Estimated by a model fitted to DFT

At the surrogate r2SCAN+rVV10 level, Pm-3n V3Si(111) on Im-3m Li(111) shows a W$_{sep}$ of 2.09 J m-2.
At the surrogate r2SCAN+rVV10 level, Pm-3m ZrRh3(100) on P-3m1 Pr2O2S(01-11) (remark: this method failed a lab check: work of separation) shows a W$_{sep}$ of 1.94 J m-2.
At the surrogate r2SCAN+rVV10 level, the TiIr$_{3}$(111)/ScRh$_{3}$(111) interface shows a W$_{sep}$ of 5.38 J m-2.
At the surrogate r2SCAN+rVV10 level, P63/mmc Al5C3N(0001) on P-6m2 InSe(0001) shows a W$_{sep}$ of 0.27 J m-2.
According to surrogate r2SCAN+rVV10, the CoF$_{2}$(100)/TiO$_{2}$(101) (I4$_{1}$/amd) interface has a W$_{sep}$ of 0.88 J m-2.
According to surrogate r2SCAN+rVV10, the Nb$_{2}$Se$_{3}$(10$\bar{1}$)/Nb$_{3}$Si(100) interface has a W$_{sep}$ of 1.86 J m-2.
According to surrogate r2SCAN+rVV10, I4/mmm NbGa3(101) on I4/mcm V5Si3(100) has a W$_{sep}$ of 3.9 J m-2.
At the surrogate r2SCAN+rVV10 level, the Bi(0001)/Na$_{3}$Sb(10$\bar{1}$0) interface (remark: this method failed a lab check: work of separation) shows a W$_{sep}$ of 0.33 J m-2.
At the surrogate r2SCAN+rVV10 level, the hexagonal Co(10$\bar{1}$1)/cubic GaN(110) interface (remark: this method failed a lab check: work of separation) shows a W$_{sep}$ of 2.79 J m-2.
At the surrogate r2SCAN+rVV10 level, the Pt(111)/HgCdO$_{2}$(11$\bar{1}$) interface (remark: this method failed a lab check: work of separation) shows a W$_{sep}$ of 1.64 J m-2.
According to surrogate r2SCAN+rVV10, the MgV$_{2}$O$_{6}$(001)/Ca$_{4}$As$_{2}$O(001) interface has a W$_{sep}$ of 1.61 J m-2.
According to surrogate r2SCAN+rVV10, the cubic C(111)/PbTi$_{3}$O$_{7}$(001) interface has a W$_{sep}$ of 2.19 J m-2.
At the surrogate r2SCAN+rVV10 level, the ThN(111)/NiSi(111) interface shows a W$_{sep}$ of 3.94 J m-2.
According to surrogate r2SCAN+rVV10, P21/m TaSe3(10-1) on R-3m RbLuO2(0001) (remark: this method failed a lab check: work of separation) has a W$_{sep}$ of 0.42 J m-2.
According to surrogate r2SCAN+rVV10, the NbIr(100)/Pd(110) interface has a W$_{sep}$ of 6.31 J m-2.
According to surrogate r2SCAN+rVV10, the Bi(0001)/Sr$_{2}$Nb$_{2}$O$_{7}$(010) interface (remark: this method failed a lab check: work of separation) has a W$_{sep}$ of 0.33 J m-2.
According to surrogate r2SCAN+rVV10, P63mc GaN(11-20) on Pcca BiGaO3(010) has a W$_{sep}$ of 0.73 J m-2.
According to surrogate r2SCAN+rVV10, the Pd(100)/Ta$_{2}$Ni(101) interface has a W$_{sep}$ of 5.22 J m-2.
According to surrogate r2SCAN+rVV10, Ce(001) on HfC(110) (rock salt structure) (remark: this method has passed no lab check, and failed one on pairs that react) has a W$_{sep}$ of 3.95 J m-2.
At the surrogate r2SCAN+rVV10 level, the Ca(110)/hexagonal La(0001) interface shows a W$_{sep}$ of 1.25 J m-2.
At the surrogate r2SCAN+rVV10 level, P4/mmm Ba2Nb5O9(001) on P4/nmm TmOI(001) (remark: this method failed a lab check: work of separation) shows a W$_{sep}$ of 0.79 J m-2.
According to surrogate r2SCAN+rVV10, the NbTe$_{4}$(111)/TiN(100) interface has a W$_{sep}$ of 0.81 J m-2.
At the surrogate r2SCAN+rVV10 level, Pm-3m MgAg(111) on Pn-3m SiC2N4(111) (remark: this method failed a lab check: work of separation) shows a W$_{sep}$ of 1.32 J m-2.
According to surrogate r2SCAN+rVV10, the ScGe$_{2}$(010)/ZrSe$_{3}$(001) interface (remark: this method failed a lab check: work of separation) has a W$_{sep}$ of 1.85 J m-2.